Task: estimate the ML-DFT (r2SCAN) result for monoclinic Sr3CuTiO6 [C2/c] (remark: without LO-TO splitting).
Answer: highest phonon wavenumber at q = 0 (without LO–TO splitting) 650 cm-1

Q: What does ML-DFT (r2SCAN) give for a-B–La–O–N (31.7 at.% B, 12.9 at.% La, 32.1 at.% O and 23.2 at.% N) (remark: a learned potential made the glass)?
A: The static dielectric constant ε0 is 12.

Q: What does ML-hybrid DFT (HSE06) give for rhombohedral YTeCl [R3m]?
A: The predicted band-gap energy is 2.3 eV.

Q: What does ML-r2SCAN+rVV10 give for amorphous W72Ni28 oxynitride with 23% N (remark: a learned potential made the glass)?
A: The energy of formation is -1.8 eV/atom.

Q: What does ML-r2SCAN+rVV10 with HSE06 band edges give for Rb vacancy in Rb2Pd3Se4 [Fddd] (in the growth that favours it most) (remark: further charges may be stable)?
A: The energy of defect formation with the Fermi level at the gap centre is 0.5 eV.

Q: What does ML-r2SCAN with HSE06 band edges give for a N-for-P substitution (N_P) in monoclinic KInSb3P [P21/m] (in the growth limit that most favours this defect) (remark: further charges may be stable)?
A: The energy of defect formation with the Fermi level at the gap centre is 2.0 eV.

Task: estimate the ML-r2SCAN+rVV10 result for monolayer GaTe on Ca2N.
Answer: unrelaxed work of adhesion 1.5 J/m²

Q: What does ML-DFT (r2SCAN) give for Mg3Pt2 [R-3]?
A: The E_f is -0.8 eV/atom.

Task: estimate the ML-DFT (r2SCAN) result for amorphous Y35Te28La26Ti11 oxide (remark: a learned potential made the glass).
Answer: predicted band gap including tail states 3.1 eV

Q: What does ML-r2SCAN with HSE06 band edges give for an Al-on-P antisite (Al_P) in tetragonal LiAl3P2S2 [P-4m2] (in the growth limit that most favours this defect) (remark: further charges may be stable)?
A: The energy of defect formation with the Fermi level at the gap centre is 3.0 eV.

Q: What does ML-r2SCAN+rVV10 with HSE06 band edges give for Nb4AlC3(0001) (P63/mmc) deposited on Ba3MgNb2O9(0001) (P-3m1) (remark: this method failed a lab check)?
A: The electron injection barrier is 0.4 eV.

Task: estimate the ML-hybrid DFT (HSE06) result for the (011) face of monoclinic SbAs7S6 [Pm] (from the bulk band edges).
Answer: IP 6.0 eV

Task: estimate the ML-DFT (r2SCAN) result for Ru3Ca on amorphous SiO2 (remark: a learned potential made the glass).
Answer: unrelaxed W_sep 1.8 J/m²

Task: estimate the ML-r2SCAN+rVV10 result for Ti5Si3(10-10) (P63/mcm) deposited on BeTe(110) (F-43m) (remark: this method failed a lab check).
Answer: W_sep 1.9 J/m²

Task: estimate the ML-r2SCAN+D4 result for orthorhombic ZnSiAs7Br7F20 [Pca21].
Answer: predicted band-gap energy 4.0 eV

Task: estimate the ML-r2SCAN+rVV10 with HSE06 band edges result for interstitial H in Ag2CdSiTe4 [I-42m] (in the growth that favours it most) (remark: further charges may be stable).
Answer: energy of defect formation with the Fermi level at the gap centre 1.6 eV

Q: What does ML-r2SCAN, from the Fermi surface give for V8In2C2N3 [P-4m2]?
A: The ⟨ħω_p⟩ is 2.4 eV.

Task: estimate the ML-DFT (r2SCAN) result for a neutral Ga vacancy (V_Ga) in tetragonal Rh2PdGa3 [P4/mmm] (under gallium-rich conditions).
Answer: formation enthalpy 0.5 eV

Q: What does ML-DFT (r2SCAN) give for the Pb impurity in Ag at T = 400 K?
A: The free energy of solute segregation to grain boundaries is -0.3 eV.

Q: What does ML-BEEF-vdW, on RPBE's structures give for the (001) face of tetragonal Y2MnInC [P4/mmm]?
A: The CO adsorption energy (BEEF-vdW) is -2.1 eV.

Task: estimate the ML-DFT (r2SCAN) result for Zr2Mn2AlGaSi2 [P21/c].
Answer: shear elastic modulus 86 GPa

Q: What does ML-r2SCAN+rVV10 give for a-NbSiNH (atomic ratio Nb:Si:N:H = 10:37:40:13, 2.658 g/cm3) (remark: a learned potential made the glass)?
A: The Young's modulus is 185 GPa.

Task: estimate the ML-r2SCAN+rVV10 result for CsRbLiSb [P-3m1].
Answer: effective mass of holes 2.5 m_0

Q: What does ML-DFT (r2SCAN) give for a neutral O vacancy (V_O) in orthorhombic Ni3LaO6 [Pbcn] (under oxygen-rich conditions)?
A: The formation enthalpy is 1.7 eV.

Task: estimate the ML-hybrid DFT (HSE06) result for the (110) surface of C13H11ClO4 [P-1] (from the bulk band edges).
Answer: IP 6.1 eV

Task: estimate the ML-DFT (r2SCAN) result for rhombohedral Ca3MgZr2Se8 [R3m].
Answer: electronic part of the relative permittivity at the r²SCAN level 6.8

Task: estimate the ML-DFT (r2SCAN) result for hexagonal Al4As6O21 [P-62c].
Answer: low-frequency dielectric constant 5.7

Task: estimate the ML model of a dielectric-dependent hybrid with spin–orbit coupling result for β-Al0.75In0.25GaO3/β-Al1.5In0.25Ga0.25O3 on β-Al0.5In0.25Ga1.25O3(−201) (remark: this method failed a lab check).
Answer: electron barrier from β-Al0.75In0.25GaO3 into β-Al1.5In0.25Ga0.25O3 0.5 eV

Task: estimate the ML-r2SCAN+rVV10 result for C15H12F2S2O3 [Cc].
Answer: effective mass of holes 12 m_0

Q: What does ML-hybrid DFT (HSE06) give for triclinic Tm15Sc2B6O20F29 [P1]?
A: The electronic contribution to the dielectric constant is 2.8.

Q: What does ML-DFT (r2SCAN) give for TiSb on AlGaN2(000-1)?
A: The interface energy E_int is 0.2 J/m².

Task: estimate the ML-DFT (r2SCAN) result for amorphous Al55Bi27Lu18 oxide (remark: a learned potential made the glass).
Answer: static dielectric constant ε0 14